Properties predicted by machine learning for materials that may not exist.

[ML-r2SCAN+rVV10 with HSE06 band edges] W(110) deposited on SiC(110) (zinc blende type): barrier height ΦBn = 0.5 eV
[ML-r2SCAN+rVV10 with HSE06 band edges] Cu(001) deposited on rutile-type SnO2(101): barrier height ΦBn = 0.0 eV
[ML-r2SCAN+rVV10 with HSE06 band edges] Au(001) deposited on rutile-type MgF2(101): barrier height ΦBn = 3.8 eV
[ML-r2SCAN+rVV10 with HSE06 band edges] Pd(111) on TeO2(101) (paratellurite structure): barrier height ΦBn = 1.9 eV
[ML-r2SCAN+rVV10 with HSE06 band edges] Tl(0001) deposited on ZrO2-terminated cubic perovskite-type BaZrO3(001): barrier height ΦBn = 1.5 eV
[ML-r2SCAN+rVV10 with HSE06 band edges] Cu(111) deposited on ZrO2(111) (baddeleyite type): barrier height ΦBn = 1.4 eV
[ML-r2SCAN+rVV10 with HSE06 band edges] Au(111) deposited on orthorhombic perovskite-type LaInO3(010): barrier height ΦBn = 2.6 eV
[ML-r2SCAN+rVV10 with HSE06 band edges] Sb(0001) deposited on scheelite-type SrMoO4(112): barrier height ΦBn = 1.3 eV
[ML-r2SCAN+rVV10 with HSE06 band edges] CuZn(110) on Na2O(110) (antifluorite structure): barrier height ΦBn = 0.8 eV
[ML-r2SCAN+rVV10 with HSE06 band edges] Cr(110) deposited on scheelite-type BaWO4(101): barrier height ΦBn = 1.4 eV
[ML-r2SCAN+rVV10 with HSE06 band edges] Ni(111) deposited on thortveitite-type Sc2Si2O7(111): barrier height ΦBn = 2.3 eV
[ML-r2SCAN+rVV10 with HSE06 band edges] RuAl(110) on SiO2(111) (α-cristobalite structure): barrier height ΦBn = 4.5 eV
[ML-r2SCAN+rVV10 with HSE06 band edges] NiAl(110) on LiNbO3(11−20) (lithium niobate structure): barrier height ΦBn = 0.7 eV
[ML-r2SCAN+rVV10 with HSE06 band edges] Au(111) deposited on calcite-type CaCO3(10−14): barrier height ΦBn = 4.5 eV
[ML-r2SCAN+rVV10 with HSE06 band edges] Zn(0001) deposited on SiO2(110) (rutile type): barrier height ΦBn = 2.5 eV
[ML-r2SCAN+rVV10 with HSE06 band edges] Cu(111) deposited on rock salt-type ScN(001): barrier height ΦBn = -0.2 eV